Surrogate-model predictions

Calculations on Au interstitial migration in magnesium monoxide (space group Fm-3m, No. 225) (rock-salt, charge state +3) with estimated r²SCAN yield a migration barrier of 1.65 eV.
Calculations on N replacing C complexed with Cr at an interstitial site in 4H-carborundum with ML-predicted HSE06 yield a binding energy of the complex (> 0 is attractive) for N_C^{1+} + Cr_i^{1+} → (N_C–Cr_i)^{2+} of -0.37 eV.
With surrogate HSE06, we obtain for Si interstitial migration in zirconium oxide (space group P42/nmc, No. 137) (tetragonal, charge state 0) a migration barrier of 1.27 eV.
Calculations on Cr interstitial migration in germanium oxide (space group P42/mnm, No. 136) (rutile, charge state +2) with surrogate r²SCAN yield a migration barrier of 1.14 eV.
Calculations on F on C's site next to S on C's site in C (space group Fd-3m) with ML-predicted HSE06 yield a binding energy of the complex (> 0 is attractive) for F_C^{2-} + S_C^{0} → (F_C–S_C)^{2-} of 6.86 eV.
Calculations on F replacing O complexed with a Ga interstitial in β-gallia (space group C2/m, No. 12) with ML-predicted HSE06 yield a binding energy of the complex (> 0 is attractive) for F_O^{1+} + Ga_i^{3+} → (F_O–Ga_i)^{4+} of -1.16 eV.
With ML-HSE06, we obtain for Mn replacing Ti complexed with Si replacing Ti in rutile titanium(IV) oxide a binding energy of the complex (> 0 is attractive) for Mn_Ti^{2+} + Si_Ti^{1+} → (Mn_Ti–Si_Ti)^{3+} of 0.09 eV.
Calculations on Mn replacing Al complexed with Zn replacing Al in wurtzite aluminium nitride with ML-HSE06 yield a binding energy of the complex (> 0 is attractive) for E_F = E_v + E_g/2 of -0.32 eV.
Calculations on Ga interstitial migration in silicon(IV) oxide (space group P3221, No. 154) (α-quartz, charge state +1) with ML-predicted r²SCAN yield a migration barrier of 0.39 eV.
With surrogate r²SCAN, we obtain for Co migration by the interstitial mechanism in GaAs (space group F-43m) (zinc-blende, charge +3) a migration barrier of 1.14 eV.
With ML-r²SCAN, we obtain for Sn interstitial migration in yttrium aluminium garnet (space group Ia-3d, No. 230) (garnet, charge state 0) a migration barrier of 0.63 eV.
Calculations on a substitutional As atom complexed with N at an interstitial site in diamond-cubic germanium with surrogate HSE06 yield a binding energy of the complex (> 0 is attractive) for p-type limit, E_F = E_v of -0.04 eV.
With surrogate HSE06, we obtain for N replacing O complexed with Re replacing Hf in monoclinic hafnium dioxide (space group P21/c, No. 14) a binding energy of the complex (> 0 is attractive) for N_O^{1-} + Re_Hf^{2-} → (N_O–Re_Hf)^{3-} of -0.38 eV.
Calculations on Mg migration by the interstitial mechanism in SnO (space group P4/nmm) (tetragonal, charge +2) with ML-predicted r²SCAN yield a migration barrier of 0.65 eV.
Calculations on Hf interstitial migration in gallium monophosphide (space group F-43m, No. 216) (zinc-blende, charge state +2) with estimated r²SCAN yield a migration barrier of 1.69 eV.
With ML-HSE06, we obtain for C on S's site next to Sn on W's site in 2H-WS2 (space group P63/mmc) a binding energy of the complex (> 0 is attractive) for C_S^{1-} + Sn_W^{1-} → (C_S–Sn_W)^{2-} of 0.28 eV.
With surrogate r²SCAN, we obtain for S interstitial migration in indium monophosphide (space group F-43m, No. 216) (zinc-blende, charge state +2) a migration barrier of 1.29 eV.
With ML-predicted r²SCAN, we obtain for diffusion of Ni-site H via Ni vacancies in nickel monosilicide (space group Pnma, No. 62) (orthorhombic) a migration barrier of 1.5 eV.
With surrogate HSE06, we obtain for Ag replacing Si complexed with H at an interstitial site in sinoite (disilicon dinitride oxide) (remark: shallow levels aren't counted) an E(1+/0) - E_VBM of 0.36 eV.
Calculations on Sr on Ga's site next to a vacancy of Ga in InGaZnO4 (space group P2/m) (an ordered alloy) with ML-estimated HSE06 (remark: shallow levels aren't counted) yield an E_CBM - E(1+/0) of 2.21 eV.
With ML-estimated HSE06, we obtain for Mo interstitial migration in boron monoarsenide (space group F-43m, No. 216) (zinc-blende, charge state 0) a migration barrier of 2.6 eV.
With ML-HSE06, we obtain for Fe replacing Ga complexed with Co at an interstitial site in α-gallium mononitride a binding energy of the complex (> 0 is attractive) for neutral defects of 1.52 eV.
With ML-predicted HSE06, we obtain for Hf on Zn's site next to Y on Zn's site in zinc-blende ZnS (space group F-43m) (remark: shallow levels aren't counted) an E_CBM - E(3+/2+) of 1.36 eV.
With surrogate HSE06, we obtain for Ag on Si's site next to Sb on Si's site in diamond cubic Si (space group Fd-3m) a binding energy of the complex (> 0 is attractive) for neutral defects of 1.12 eV.